Approximate values from a learned model for possibly hypothetical materials

We ran ML-HSE on rhombohedral Zn3H12C9N6O4 [R3m] and found that its predicted band gap is 5.79 eV.
We ran ML-HSE06+SOC on In0.25Ga0.75N/In0.125Al0.4375Ga0.4375N on GaN(0001) (remark: this method failed a lab check) and found that its hole barrier from In0.25Ga0.75N into In0.125Al0.4375Ga0.4375N is 0.42 eV.
We ran ML-r2SCAN+rVV10 on a-Ga–Te–Se (16 at.% Ga, 47 at.% Te and 37 at.% Se) (remark: a learned potential made the glass) and found that its E is 21.1 GPa.
When monoclinic Sr3ZnFe2O9 [C2/m] is calculated with ML-r2SCAN+U, the bulk modulus B is 144 GPa.
We ran ML-HSE on Al replacing Si (Al_{Si}) in monoclinic K2Ca6Si4O15 [P2/c] (remark: further charges may be stable) and found that its (−1/0) acceptor level above the valence band is 1.07 eV.
We ran ML-r²SCAN on amorphous silicon scandium yttrium oxide (Sc/(Si+Sc+Y) = 0.09, Y/(Si+Sc+Y) = 0.08) (remark: a learned potential made the glass) and found that its dielectric constant κ (static) is 5.30.
We ran ML-r2SCAN+rVV10 on CdZnS2 [I-42m] and found that its shear elastic modulus is 23.6 GPa.
When tetragonal FeC2O4 [I-4m2] is calculated with ML-r²SCAN, the static ε_r is 5.82.
We ran ML-r²SCAN on cubic ScZrCoNi [F-43m] and found that its bulk modulus B is 123 GPa.
When the Ga0.75In0.25P/AlAs heterojunction on GaAs(001) is calculated with ML-HSE06+SOC (remark: this method failed a lab check), the electron barrier from In0.25Ga0.75P into AlAs is -0.13 eV.
When monoclinic CaSn7(SCN)8F8 [Cm] is calculated with ML-r2SCAN+rVV10, the bulk modulus B is 18.3 GPa.
When monoclinic CsHg2Br5 [P2_1/m] is calculated with ML-r2SCAN+rVV10, the electron effective mass m* is 0.45 m_0.
We ran ML-r²SCAN on a neutral vacancy on the O sublattice (V_{O}) in orthorhombic RaIn2O4 [Pnma] (O-rich limit) and found that its defect formation energy is 4.37 eV.
We ran ML-r²SCAN on Ba2(SiO3)F2 [Pbcn] and found that its electron effective mass m* is 0.52 m_0.
We ran ML-HSE on triclinic La2Y2Cr2O9 [P-1] and found that its predicted band gap is 4.31 eV.
When a neutral vacancy on the Se sublattice (V_{Se}) in trigonal YCd2SbSe2 [P-3m1] (Se-rich limit) is calculated with ML-r2SCANh, the defect formation energy is 3.60 eV.